Crystal	Space group	Functional	Result
CeCu5Sn	Pnma	ML-r2SCAN	Fermi-level density of states 0.428 per eV per atom
BaLaAu	P63/mmc	ML-r2SCAN	Pugh's ratio B/G 2.81
KGa(NH$_2$)$_4$	P4/n, no. 85	ML-r2SCAN+rVV10	gap to the next-higher conduction band 1.54 eV
GeF$_3$ (100) (Fm$\bar{3}$m) covered by Al (100)	-	ML-r2SCAN+rVV10	shortest distance across the interface 1.87 Å